Rough figures, taken from calculations and perturbed at random.

The approximate DFT-HSE06 binding energy (positive if they attract) (Fermi level at the host's own trapped electron's level) for an oxygen–silicon divacancy (V_O–V_Si) in O4 Si1 Zr1 (No. 141) (remark: v_O–v_Si can rearrange into a lower defect; v_Si can rearrange into a lower defect) is -0.6 eV.
The table lists the approximate DFT-HSE06 binding energy (positive if they attract) (C_O(+1) + C_O(+1) → C_O–C_O(+2)) for the C–C complex (C_O–C_O) in monoclinic HfO2 (No. 14) (remark: a level of C_O–C_O may be missing) as about 6.51 eV.
For S on P's site next to interstitial H in zinc-blende GaP (F-43m), approximate DFT-r2SCAN gives the binding energy (positive if they attract) (S_P(+1) + H_i(-1) → S_P–H_i(0)) as 0.5 eV.
System: Al on Si's site next to O on N's site in beta-Si3N4 (P63/m) (remark: the host may rearrange around Al_Si–O_N(-2); the host may rearrange around O_N(-1)); functional: approximate DFT-r2SCAN; binding energy (positive if they attract) (Al_Si(-1) + O_N(-1) → Al_Si–O_N(-2)): -0.14 eV.
Based on approximate DFT-r2SCAN, the binding energy (positive if they attract) (B_Si(-1) + Bi_Si(+1) → B_Si–Bi_Si(0)) for the B–Bi complex (B_Si–Bi_Si) in diamond cubic Si is estimated at about 0.47 eV.
